{"formula": "ruthenium aluminide (110) [Pm-3m] on ditantalum silicide (112) [I4/mcm]", "xc": "ML-r2SCAN+rVV10", "work function difference (film minus the substrate) [eV]": 0.80}